Machine-learning estimates, not calculations

When Pm-3m HfIr3(111) on Pm-3m ScAl3(111) is calculated with ML-estimated r2SCAN+rVV10, the W_sep is 5.05 J/m2.

We ran ML-estimated r2SCAN+rVV10 on Nb₅Se₄(110) on top of RbBr(110) (remark: this method failed a lab check: work of separation) and found that its W_sep is 0.33 J/m2.

When Cu(111) on top of PbO(100) is calculated with ML-estimated r2SCAN+rVV10 (remark: this method failed a lab check: work of separation), the W_sep is 0.78 J/m2.

When K₂SO₄(100) on top of Ba₃As₂O₈(0001) is calculated with ML-estimated r2SCAN+rVV10, the W_sep is 0.68 J/m2.